Estimated by a model fitted to DFT

Fm-3m Co2FeAl(110) on Fm-3m Ag(111) / estimated r2SCAN+rVV10 / work of separation 2.82 J/m²
cubic SrMg(110) on orthorhombic YGe(010) / estimated r2SCAN+rVV10 / work of separation 1.51 J/m²
A15 Cr$_3$Si(110) on orthorhombic KAs(001) / estimated r2SCAN+rVV10 (remark: this method failed a lab check: work of separation) / work of separation 1.7 J/m²
cubic ScAs(100) on orthorhombic CaCl$_2$(110) / estimated r2SCAN+rVV10 (remark: this method failed a lab check: work of separation) / work of separation 0.47 J/m²
orthorhombic MoP$_2$(010) on monoclinic Ba$_3$P$_{14}$(010) / estimated r2SCAN+rVV10 (remark: this method failed a lab check: work of separation) / work of separation 0.8 J/m²
GdFeO3-type SrRuO$_3$(100) on tetragonal TiAl(001) / estimated r2SCAN+rVV10 / work of separation 4.29 J/m²
trigonal SrGeTeO$_6$(0001) on orthorhombic Si$_2$N$_2$O(010) / estimated r2SCAN+rVV10 / work of separation 2.09 J/m²
α-Ga(111) on hexagonal Ti(10$\bar{1}$0) / estimated r2SCAN+rVV10 / work of separation 3.51 J/m²
Pm-3m PrCd(111) on Pbcm PbO(100) / estimated r2SCAN+rVV10 (remark: this method failed a lab check: work of separation) / work of separation 0.98 J/m²
cubic Mo$_3$Ge(111) on rhombohedral KErS$_2$(0001) / estimated r2SCAN+rVV10 (remark: this method failed a lab check: work of separation) / work of separation 0.46 J/m²
hexagonal MoSe$_2$(0001) on tetragonal Si$_3$Ge(110) [diamond structure (100)] / estimated r2SCAN+rVV10 / work of separation 0.35 J/m²
tetragonal TaO$_2$(100) on FeSi-type PdGa(100) / estimated r2SCAN+rVV10 / work of separation 1.08 J/m²
fcc Cu(111) on orthorhombic Ba$_5$Sb$_4$(201) / estimated r2SCAN+rVV10 (remark: this method failed a lab check: work of separation) / work of separation 1.5 J/m²
D8m W$_5$Si$_3$(110) on face-centered cubic Pb(110) / estimated r2SCAN+rVV10 / work of separation 2.08 J/m²
body-centered cubic Ra(100) on MgCu2-type YPt$_2$(100) / estimated r2SCAN+rVV10 / work of separation 2.17 J/m²
β-Mn-type Mo$_3$Al$_2$C(100) on hexagonal YCu$_5$(10$\bar{1}$0) / estimated r2SCAN+rVV10 / work of separation 3.41 J/m²
orthorhombic CrB(111) on orthorhombic MgSiN$_2$(100) / estimated r2SCAN+rVV10 (remark: this method failed a lab check: work of separation) / work of separation 2.49 J/m²
orthorhombic TiSi(110) on rhombohedral PdCoO$_2$(0001) / estimated r2SCAN+rVV10 / work of separation 4.82 J/m²
P-6m2 WC(10-10) on Fm-3m Co2MnSi(211) / estimated r2SCAN+rVV10 / work of separation 4.18 J/m²
hexagonal CrSi$_2$(10$\bar{1}$0) on NaCl-type NaI(100) / estimated r2SCAN+rVV10 / work of separation 0.65 J/m²
cubic ScPd$_3$(110) on rhombohedral CuInO$_2$(11$\bar{2}$0) / estimated r2SCAN+rVV10 (remark: this method failed a lab check: work of separation) / work of separation 2.88 J/m²
F-43m CdTe(110) on P3221 CaIr2P2(10-10) / estimated r2SCAN+rVV10 / work of separation 0.95 J/m²
Cmcm ZrSi2(010) on P63/mmc Os(10-11) / estimated r2SCAN+rVV10 / work of separation 5.71 J/m²
D03 LaMg$_3$(100) on cubic LuMg(100) / estimated r2SCAN+rVV10 / work of separation 2.4 J/m²